Estimates, from a fitted model

Columns: ML-estimated band gap [eV]; ML-estimated bulk modulus K [GPa]; ML-estimated thermal conductivity [W/(m K)]
GaSnPS | 1.2 43.3 4.70
PdS0.94O0.06 [P42/m, No. 84] | 1.0 124 7.7
Fe3Te9S2O10 | 1.9 30.0 1.68
ZnSe0.2O0.8 [F-43m, No. 216] | 2.5 118 8.7
Hg3I2O2 [Imma, No. 74] | 2.2 36.0 0.68
Na0.26K0.74AsSe2 | 1.9 17.1 0.81
InGa1.8Ni0.2Sb3 [Cc] | 0.49 54 2.46
ZnO0.02Te0.98 | 2.1 51 7.4